Estimated by a model fitted to DFT

YCu₅(101̄0) [P6/mmm]/Li₂Se(111) [Fm3̄m] stack by ML-predicted r2SCAN+rVV10 (remark: this method failed a lab check: work of separation) → work of separation 0.78 J m-2
Fm-3m Co(111) on P4/nmm ZrSiS(001) by ML-predicted r2SCAN+rVV10 → work of separation 1.83 J m-2
MoO₂(010) (tugarinovite structure)–NiAl(110) interface by ML-predicted r2SCAN+rVV10 (remark: this method has passed no lab check, and failed one on pairs that react) → work of separation 1.2 J m-2
Ti₂GaN(0001) [P6₃/mmc]/ZrS₂(0001) [P3̄m1] stack by ML-predicted r2SCAN+rVV10 (remark: this method failed a lab check: work of separation) → work of separation 2.68 J m-2
LaInO₃(010) (orthorhombic perovskite structure)–Os(0001) interface by ML-predicted r2SCAN+rVV10 (remark: this method failed a lab check: a work of adhesion's change between two substrates) → work of separation 2.4 J m-2
Be(0001) [P6₃/mmc]/BiVO₄(110) [C2/c] stack by ML-predicted r2SCAN+rVV10 (remark: this method failed a lab check: work of separation) → work of separation 0.96 J m-2
MnAl(001) [P4/mmm]/CdS(100) [F4̄3m] stack by ML-predicted r2SCAN+rVV10 (remark: this method failed a lab check: work of separation) → work of separation 1.9 J m-2
LaBi(100) [Fm3̄m]/AlGaN₂(100) [Pmc2₁] [wurtzite (11-20)] stack by ML-predicted r2SCAN+rVV10 (remark: this method failed a lab check: work of separation) → work of separation 0.99 J m-2
Fm-3m PaAs(100) on Pm-3m ScRh3(111) by ML-predicted r2SCAN+rVV10 → work of separation 3.63 J m-2
Ni₂Ge(100) [Pnma]/BaPd(010) [Cmcm] stack by ML-predicted r2SCAN+rVV10 → work of separation 1.64 J m-2
P63/mmc TaS2(0001) on P6/mmm TaB2(10-11) by ML-predicted r2SCAN+rVV10 → work of separation 1.22 J m-2
Co₂FeAl(100) [Fm3̄m]/Pt(111) [Fm3̄m] stack by ML-predicted r2SCAN+rVV10 → work of separation 4.86 J m-2